Machine-learning estimates, not calculations

Compound & Method & Remark & Result \\
\hline
WS2(0001) [P63/mmc]/Sr2NI(0001) [R-3m] & ML-predicted r2SCAN+rVV10 & - & work of separation per unit area 0.15 J m-2 \\
Fm-3m ErAs(100) on C2/m As2Te3(100) & ML-predicted r2SCAN+rVV10 & this method failed a lab check: work of separation & work of separation per unit area 0.45 J m-2 \\
I4/mmm In(001) on Fd-3m ScNi2(111) & ML-predicted r2SCAN+rVV10 & - & work of separation per unit area 2.63 J m-2 \\
FeNi(100) [P4/mmm]/Ir3Ge7(110) [Im-3m] & ML-predicted r2SCAN+rVV10 & - & work of separation per unit area 3.22 J m-2 \\
CaSe(100) [Fm-3m]/OsAl2(001) [I4/mmm] & ML-predicted r2SCAN+rVV10 & - & work of separation per unit area 0.73 J m-2 \\
Ta2Ni(211) [I4/mcm]/CdCl2(0001) [R-3m] & ML-predicted r2SCAN+rVV10 & this method failed a lab check: work of separation & work of separation per unit area 1.05 J m-2 \\
HfO2(101) (tetragonal zirconia type) with an Al(001) overlayer & ML-predicted r2SCAN+rVV10 & this method failed a lab check: a work of adhesion's change between two substrates & interface separation energy 0.84 J m-2 \\
In(101) [I4/mmm]/La2Pd2O5(110) [P42/m] & ML-predicted r2SCAN+rVV10 & this method failed a lab check: work of separation & work of separation per unit area 1.23 J m-2 \\